Learned estimates of DFT results (not simulated directly)

ML-r2SCAN+U and HSE06 predicts that LaZrCr4Sn4O15 [P21/c] has an ion-clamped dielectric constant of 5.34.